Estimates, from a fitted model

# ML-estimated volume per atom [Å³]; ML-estimated thermal conductivity [W/(m K)]
Cl2H10Li3NO11P2 = 10.6, 1.24
Ce2Br5 = 32, 0.81
Cr2AgCl5O = 20, 0.88
CeSb3Pd = 25, 4.29
P4N3F11 = 14.7, 2.06
CaCo0.97Fe0.03Se4H8O15 = 11.5, 1.50
GaS7Sm3Zn = 22, 1.10
K4Mo3C3Se4N3O10 = 19.3, 1.30
K4SrPb6Br18 = 33, 0.310
MnNiSb2 = 18.9, 17.2
K0.7Rb1.3SnCl6 = 29, 0.83
K2RbYV2S8 = 27, 1.07
TiPdSi = 14.7, 7.3
Ca6VSb2 = 30, 1.87
MgMnP2O7 = 11.1, 2.78
Na2CdSn3Se8 = 28, 0.80
RbCrCuF6 = 14.2, 1.60
PrGa3H12 = 13.7, 2.90
C2Ge2Pr5 = 24, 1.62
K2PdC4N4Cl2 = 20, 1.52
Er4GaSbPd2S13 = 22, 1.18
ScTi4LiH8OF4 = 9.1, 2.36
La2ZnS2O13.58Ir0.42Te2 = 14.2, 1.50
In2AsBi = 32, 3.00